amorphous molybdenum-silicon-oxygen-hydrogen (63 at.% Mo, 21 at.% Si, 7 at.% O and 9 at.% H, 2.420 g/cc) by ML-r2SCAN+rVV10 (remark: a learned potential made the glass) → Young's modulus E 207 GPa